Estimated by a model fitted to DFT

surrogate HSE06 gives B at a site normally held by Al with the H_i defect as its nearest neighbour in θ-Al2O3 in C2/m (remark: shallow levels aren't counted) a transition level below conduction band (+1/-1) of 2.08 eV. ML-estimated HSE06 gives a complex of Se substituting for N and the Mn_i defect at nearest-neighbour separation in wurtzite GaN (remark: shallow levels aren't counted) a transition level below conduction band (+3/+2) of 2.26 eV. ML-estimated HSE06 predicts that the Hf_W-In_W pair in 2H-WS2 (remark: shallow levels aren't counted) has a -1/-2 transition level relative to the CBM (downward) of 1.02 eV. ML-predicted HSE06 predicts that a native germanium interstitial adjacent to the vanadium interstitial in alpha-quartz GeO₂ (remark: shallow levels aren't counted) has an acceptor level (0/1-) below Ec of 0.48 eV. ML-HSE06 gives the C_N-Fe_Al complex in wurtzite AlN (remark: shallow levels aren't counted) a depth of the +4/+1 level below the CBM of 5.04 eV. estimated HSE06 gives a H atom at an interstitial site beside As in place of one O atom in anatase TiO2 (remark: shallow levels aren't counted) a +2/0 transition level relative to the CBM (downward) of 1.25 eV. ML-HSE06 predicts that a lutetium atom occupying a hafnium site paired with a Sn_Hf substitution in polar orthorhombic HfO2 (remark: shallow levels aren't counted) has a transition level below conduction band (-1/-3) of 1.29 eV. surrogate HSE06 gives Ge on the Si sublattice and an extra Be atom between lattice sites on neighbouring sites in diamond cubic Si in Fd-3m (remark: shallow levels aren't counted) a depth of the +2/0 level below the CBM of 0.65 eV. ML-predicted HSE06 gives a complex of a single In interstitial and the S_P substitutional defect at nearest-neighbour separation in zinc-blende InP (remark: shallow levels aren't counted) a ε(+1/0) measured down from the conduction band edge of 0.09 eV. ML-HSE06 gives O at an interstitial site next to Sr at a site normally held by Zr in monoclinic ZrO2 (remark: shallow levels aren't counted) a 0/-2 transition level relative to the CBM (downward) of 3.49 eV. ML-HSE06 predicts that the Lu-on-Al substitution and substitutional Nb on the La site side by side in rhombohedral LaAlO3 (remark: shallow levels aren't counted) has a CBM-referenced depth of ε(+2/+1) of 2.26 eV. ML-predicted HSE06 predicts that Ca substituting for Sn next to P substituting for O in rutile SnO2 in P42/mnm (remark: shallow levels aren't counted) has a transition level below conduction band (+3/+1) of 1.17 eV.